Estimated by a model fitted to DFT

## zinc-blende SiGe (F-43m), C_Si-Be_i complex, an ordered alloy
estimated HSE06 results
binding energy (positive if they attract) (C_Si(0) + Be_i(0) → C_Si–Be_i(0)): 0.67 eV

## monoclinic HfO2, O vacancy next to an extra, interstitial Co atom
estimated HSE06 results
binding energy (Fermi level at the host's own trapped hole's level): -1.01 eV

## monoclinic Ga2O3, nearest-neighbor pair of a Mo atom occupying a Ga site and Mg on the Ga site
estimated HSE06 results
binding energy for all-neutral constituents: 2.84 eV

## wurtzite AlN, Zr in place of one Al atom beside O at a N site
ML-predicted HSE06 results
pair binding energy at total charge -1: 1.57 eV

## alpha-Al2O3 (R-3c), single N atom replacing O directly beside the Na interstitial
ML-HSE06 results
binding energy (positive if they attract) (N_O(+1) + Na_i(+1) → N_O–Na_i(+2)): -0.13 eV

## zinc-blende ZnSe, Mg on Zn's site next to a vacancy of Zn
ML-predicted HSE06 results
binding energy with pair and constituents neutral: 0.23 eV

## wurtzite ZnO, Ga on Zn's site next to interstitial N
estimated HSE06 results
association energy for Ga_Zn(+1) + N_i(+1) → Ga_Zn–N_i(+2): -0.6 eV

## monoclinic ZrO2, V_Zr-Co_i pair
ML-estimated HSE06 results
neutral-state association energy: 6.15 eV